Approximate values: calculated results with some random noise added.

The approximate r2SCAN (VASP, relaxed) value of the segregation energy from the bulk for the indium dopant on germanium site 11 (surrounded by 4 Ti, 2 Ge and 1 Si) in an amorphous Ti$_{0.50}$(Si,Ge)0.50 contact layer on Si$_{0.5}$Ge$_{0.5}$ (wide sample 4) is -1.2 eV.
Our approximate HSE06+SOC estimate of the hole barrier from the first layer into the second for the Cd$_{0.375}$Mg$_{0.625}$S$_{0.9375}$Te$_{0.0625}$–Zn$_{0.5}$Mg$_{0.5}$S$_{0.5}$Se$_{0.5}$ heterointerface, strained to GaAs (001) is about 0.11 eV.
Within approximate HSE06 (VASP, on a learned potential's structure, coarse mesh), the segregation energy per defect for a Σ9(114) grain boundary in Mo with O in hole 1 and C in hole 3 comes to -2.12 eV.
Entry for the GaN–In$_{0.125}$Al$_{0.6875}$Ga$_{0.1875}$N heterointerface, strained to GaN (0001) (remark: this method failed a lab check: barrier for holes): approximate HSE06+SOC hole barrier from the first layer into the second = 0.0 eV.
Approximate r2SCAN+rVV10 | P6$_3$/mmc BN(0001) with a R3c Ag$_3$AsS$_3$(11$\bar{2}$0) overlayer | work of separation | about 0.33 J/m²
Our approximate r²SCAN estimate of the segregation energy at the deepest site for N in Ni at 650 K is about -1.2 eV.
Method: approximate HSE06; property: metastable transition level below conduction band (+2/+1); structure: the $\mathrm{Sb_{Ge}}$–$\mathrm{V_{O}}$ pair in rutile germanium dioxide; value: about 2.53 eV.
Entry for the $\mathrm{B_{Ga}}$–$\mathrm{N_{As}}$ pair in zincblende gallium arsenide: approximate HSE06 binding energy (positive if they attract) (between neutral defects) = -0.61 eV.
If you need the metastable transition level above valence band (+1/0) for the $\mathrm{Hf_{Y}}$–$\mathrm{Si_{Y}}$ pair in cubic yttrium oxide, approximate r²SCAN gives about 3.48 eV.
Entry for H (interstitial) at the boundary between the Si$_{0.5}$Ge$_{0.5}$ layer and the underlying Si(001) (at a coverage of 1.69 × 10¹⁴ atoms cm⁻²) (remark: the alloy is an ordered stand-in): approximate HSE06 segregation energy (from the interior of Si0.5Ge0.5) = about -0.11 eV.
Method: approximate dielectric-dependent hybrid+SOC; property: electron barrier from the first layer into the second; structure: NaTaO3/NaNbO3 on LaAlO3(001) (remark: this method failed a lab check: barrier for electrons); value: -0.63 eV.
The approximate r2SCAN with HSE06 band edges prediction for the electron barrier of a Mo/In$_2$AsP(110) Schottky contact (remark: this method failed a lab check: a barrier's change between two contacts on one III–V crystal; this method failed a lab check: a barrier's change between two nitrides or other such compounds on Si or Ge) is -0.40 eV.
Approximate HSE06 puts the segregation energy (from the interior of Si) for B in place of Ge or Si at the interface of Ge on Si(001) (1.69×10¹⁴ per cm²) at about -0.35 eV.
The approximate r²SCAN data give the upper bound on the migration barrier (in all three dimensions) for S migration by the interstitial mechanism in GaN (P63mc, wurtzite, charge 0) as about 1.21 eV.
Approximate r2SCAN+rVV10 with HSE06 band edges predicts the hole barrier from the lower sheet into the upper for a bilayer with In2Se3-tet on top of PtTeS (remark: unreliable, as it has next to no gap; this method failed a lab check: barrier for holes) to be about -1.13 eV.
System: Cu_i at the In$_{0.5}$Ga$_{0.5}$P/GaAs(001) heterointerface (at a coverage of 1.56 × 10¹⁴ atoms cm⁻²); functional: approximate r²SCAN; segregation energy (from the interior of GaAs): -0.28 eV.
The predicted shift of the band offsets (Al0.25Ga0.75As less GaAs) for In replacing Al or Ga at the interface of Al$_{0.25}$Ga$_{0.75}$As grown on GaAs(001) (at a coverage of 0.78 × 10¹⁴ atoms cm⁻²), using approximate r²SCAN, is about 0.00 eV.
Our approximate r²SCAN estimate of the segregation energy at the deepest site for Mg in Au at 900 K is -0.1 eV.
